{"formula": "NiAl(110) on TiSi(210) (FeB structure)", "xc": "ML-r2SCAN+rVV10", "remark": "this method failed a lab check", "W_sep [J/m2]": 2.8}
{"formula": "Pb(001)–CaSnO3(001) interface", "xc": "ML-r2SCAN+rVV10", "remark": "this method failed a lab check", "W_sep [J/m2]": 0.7}
{"formula": "Mg(0001)–Ti-terminated CaTiO3(010) interface", "xc": "ML-r2SCAN+rVV10", "remark": "this method failed a lab check", "W_sep [J/m2]": 1.2}
{"formula": "Ag(001) on GeO2(0001) (quartz structure)", "xc": "ML-r2SCAN+rVV10", "remark": "this method failed a lab check", "W_sep [J/m2]": 0.5}
{"formula": "K(110)–AlF3(10−10) interface", "xc": "ML-r2SCAN+rVV10", "remark": "this method failed a lab check", "W_sep [J/m2]": 0.6}
{"formula": "Rh(001)–Ni2Si(100) interface", "xc": "ML-r2SCAN+rVV10", "remark": "this method failed a lab check", "W_sep [J/m2]": 4.5}
{"formula": "Co(0001)–RuB2(210) interface", "xc": "ML-r2SCAN+rVV10", "remark": "this method failed a lab check", "W_sep [J/m2]": 3.8}
{"formula": "Os(0001)–anatase-type TiO2(101) interface", "xc": "ML-r2SCAN+rVV10", "remark": "this method failed a lab check", "W_sep [J/m2]": 1.2}
{"formula": "Zn(0001)–Sb2O3(100) interface", "xc": "ML-r2SCAN+rVV10", "remark": "this method failed a lab check", "W_sep [J/m2]": 0.3}
{"formula": "Ga(010)–ZrO2-terminated BaZrO3(001) interface", "xc": "ML-r2SCAN+rVV10", "remark": "this method failed a lab check", "W_sep [J/m2]": 0.9}
{"formula": "Bi(0001)–rutile-type SiO2(100) interface", "xc": "ML-r2SCAN+rVV10", "remark": "this method failed a lab check", "W_sep [J/m2]": 0.2}
{"formula": "Sb(0001)–LaScO3(010) interface", "xc": "ML-r2SCAN+rVV10", "remark": "this method failed a lab check", "W_sep [J/m2]": 0.8}